Surrogate-model predictions

diamond cubic elemental silicon, (Cl_i–Fe_i) defect complex by ML-HSE06 -> binding energy of the complex for Cl_i^1+ + Fe_i^1+ -> (Cl_i-Fe_i)^2+ (energy released on pairing) 0.01 eV